Surrogate-model predictions

zircon-type HfO4Si, As_Si–Al_Si
functional: ML-predicted HSE06 hybrid DFT
binding energy (positive if they attract) (Al_Si(-1) + As_Si(-1) → Al_Si–As_Si(-2)): -0.24 eV